# Estimates from a network trained on simulations for materials that may not exist (not calculations)

compound  functional  remark  unrelaxed work of separation [J/m²]
Rh3Ir on amorphous ZrO2 with 7 O/nm² between them  ML-r2SCAN  a learned potential made the glass  1.93
HfIn on top of a-HfSiO4  ML-r2SCAN  a learned potential made the glass  0.80
crystalline HfAlN2 on top of a-HfSiO4, with 4.5 O/nm² at the interface  ML-r2SCAN  a learned potential made the glass  3.73
crystalline Ta3Pb on top of a-ZrO2  ML-r2SCAN  a learned potential made the glass  2.58
Lu3Ta on top of a-ZrO2, with 2 O/nm² at the interface  ML-r2SCAN  a learned potential made the glass  4.89
AgRe on top of a-HfO2, with 4.5 O/nm² at the interface  ML-r2SCAN  a learned potential made the glass  2.20
PbIr on top of a-Al2O3  ML-r2SCAN  a learned potential made the glass  0.27
crystalline AuTc on amorphous HfO2 with 7 O/nm² between them  ML-r2SCAN  a learned potential made the glass  2.72
crystalline Zr3Hf on amorphous Al2O3 with 7 O/nm² between them  ML-r2SCAN  a learned potential made the glass  2.36
Re3W on top of a-HfO2  ML-r2SCAN  a learned potential made the glass  2.85
crystalline TiVC2 on top of a-HfSiO4, with 7 O/nm² at the interface  ML-r2SCAN  a learned potential made the glass  1.74
Sn3W on amorphous ZrO2  ML-r2SCAN  a learned potential made the glass  0.49
Zr3Sn on top of a-SiO2  ML-r2SCAN  a learned potential made the glass  1.30
crystalline NbAlC2 on top of a-Al2O3  ML-r2SCAN  a learned potential made the glass  2.40
Ti3Pb on top of a-ZrO2  ML-r2SCAN  a learned potential made the glass  2.67
Os3Co on top of a-HfO2  ML-r2SCAN  a learned potential made the glass  2.24
GaNb on top of a-ZrO2  ML-r2SCAN  a learned potential made the glass  1.29
crystalline RuWC2 on amorphous HfO2  ML-r2SCAN  a learned potential made the glass  1.44
largely disordered Tl3Ta on top of a-HfSiO4, with 7 O/nm² at the interface  ML-r2SCAN  a learned potential made the glass  1.69
crystalline TiZr on top of a-HfO2  ML-r2SCAN  a learned potential made the glass  4.22
Co3Sc on top of a-Al2O3, with 2 O/nm² at the interface  ML-r2SCAN  a learned potential made the glass  3.11
crystalline HfWC2 on top of a-SiO2  ML-r2SCAN  a learned potential made the glass  1.08
crystalline IrNb on top of a-ZrO2, with 2 O/nm² at the interface  ML-r2SCAN  a learned potential made the glass  4.20
crystalline magnesium on top of a-SiO2  ML-r2SCAN  a learned potential made the glass  1.26